# Learned estimates of DFT results for real and hypothetical materials (not calculations)

ML-HSE06 with spin–orbit coupling run on Ge/In0.25Al0.375Ga0.375As on InP(001) (remark: this method failed a lab check) finished: valence band offset Ev(Ge) − Ev(In0.25Al0.375Ga0.375As) = 0.79 eV